Surrogate-model predictions

With ML-predicted HSE06, we obtain for Be at an interstitial site and In on the Hf sublattice side by side in monoclinic HfO2 (remark: shallow levels aren't counted) a charge transition level (+1/-1) below the conduction band minimum of 1.07 eV.

Calculations on Cu on C's site next to P on Si's site in 4H-SiC [P63mc] with ML-HSE06 yield a binding energy, neutral complex from neutral partners of 3.37 eV.